Machine-learning estimates, not calculations

ML-predicted r²SCAN+rVV10 gives Ti6Ge5(110) deposited on Mg2Ge(111) (remark: this method failed a lab check: work of separation) a work of separation of 1.3 J/m2. ML-predicted r²SCAN+rVV10 predicts that Sn(110) deposited on MgV2O6(001) (remark: this method failed a lab check: work of separation) has a work of separation of 0.39 J/m2. ML-predicted r²SCAN+rVV10 predicts that BaAu2O4(100) deposited on Cu3PSe4(110) has a work of separation of 1.36 J/m2. ML-predicted r²SCAN+rVV10 gives Ti3InN(100) deposited on Cu3Al(021) a work of separation of 2.87 J/m2. ML-predicted r²SCAN+rVV10 gives ZnSiN2(010) deposited on LiC(011) a work of separation of 1.76 J/m2. ML-predicted r²SCAN+rVV10 predicts that R-3c TeO3(01-12) on P42/mmc PtS(101) has a work of separation of 1.57 J/m2. ML-predicted r²SCAN+rVV10 gives body-centered cubic W(111) deposited on TiC(100) a work of separation of 3.38 J/m2. ML-predicted r²SCAN+rVV10 predicts that LuMg(110) deposited on K2Pt(111) (remark: this method failed a lab check: work of separation) has a work of separation of 1.69 J/m2. ML-predicted r²SCAN+rVV10 gives Mg(10-10) deposited on BiCuS2(001) (remark: this method failed a lab check: work of separation) a work of separation of 1.37 J/m2. ML-predicted r²SCAN+rVV10 gives I4/mmm In(110) on I4/mmm La2BiO2(103) a work of separation of 0.85 J/m2. ML-predicted r²SCAN+rVV10 predicts that Li2S(110) deposited on V2MoO8(010) has a work of separation of 1.17 J/m2. ML-predicted r²SCAN+rVV10 gives cubic TaN(100) deposited on Ag2GeO3(001) (remark: this method failed a lab check: work of separation) a work of separation of 2.21 J/m2. ML-predicted r²SCAN+rVV10 predicts that Fm-3m CrN(100) on P4mm BaTiO3(110) has a work of separation of 1.34 J/m2. ML-predicted r²SCAN+rVV10 gives V3B4(001) deposited on TbNiSb(100) (remark: this method failed a lab check: work of separation) a work of separation of 3.07 J/m2. ML-predicted r²SCAN+rVV10 gives Nb5Ge3(101) deposited on LaZn(110) a work of separation of 2.83 J/m2. ML-predicted r²SCAN+rVV10 gives Cmcm FeAl6(100) on I41/amd Mo2N(001) a work of separation of 3.05 J/m2. ML-predicted r²SCAN+rVV10 gives PbI2(0001) deposited on BaTe3(101) a work of separation of 0.24 J/m2. ML-predicted r²SCAN+rVV10 gives Mo3Ga(110) deposited on SrCN2(01-12) (remark: this method failed a lab check: work of separation) a work of separation of 1.72 J/m2. ML-predicted r²SCAN+rVV10 predicts that the K(110)–Ti-terminated Ti5Si3(0001) interface (remark: this method has passed no lab check, and failed one on pairs that react) has a work of separation of 0.83 J/m2. ML-predicted r²SCAN+rVV10 gives Fd-3m LaRu2(100) on Fm-3m HfC(100) a work of separation of 2.6 J/m2. ML-predicted r²SCAN+rVV10 predicts that Pm-3m Ni3Si(110) on R-3m CuInO2(11-20) (remark: this method failed a lab check: work of separation) has a work of separation of 2.62 J/m2. ML-predicted r²SCAN+rVV10 gives Pt3Si(110) deposited on CrB4(001) a work of separation of 3.88 J/m2. ML-predicted r²SCAN+rVV10 gives P63mc Ru7B3(10-10) on Pm-3m YAg(100) a work of separation of 4.62 J/m2. ML-predicted r²SCAN+rVV10 predicts that LaZn(110) deposited on ZnSiO3(100) (remark: this method failed a lab check: work of separation) has a work of separation of 2.67 J/m2. ML-predicted r²SCAN+rVV10 gives Cu2SnTe3(121) deposited on Ti5Te4(100) a work of separation of 0.69 J/m2. ML-predicted r²SCAN+rVV10 gives ScNi2(111) deposited on NbIr(100) a work of separation of 4.58 J/m2. ML-predicted r²SCAN+rVV10 gives TaTe4(110) deposited on ZrRh3(110) a work of separation of 2.14 J/m2. ML-predicted r²SCAN+rVV10 gives Fd-3m LuIr2(100) on R-3 SbI3(10-11) (remark: this method failed a lab check: work of separation) a work of separation of 1.72 J/m2. ML-predicted r²SCAN+rVV10 gives the Cu(111)–HfSi2(101) interface (remark: this method has passed no lab check, and failed one on pairs that react) a work of separation of 2.95 J/m2. ML-predicted r²SCAN+rVV10 predicts that TiB2(10-12) deposited on Cu2SnTe3(010) has a work of separation of 2.37 J/m2. ML-predicted r²SCAN+rVV10 gives NbGa3(001) deposited on TaSb2(001) a work of separation of 2.91 J/m2. ML-predicted r²SCAN+rVV10 predicts that Gd3GaO6(110) deposited on BaMg2P2(10-11) has a work of separation of 1.03 J/m2.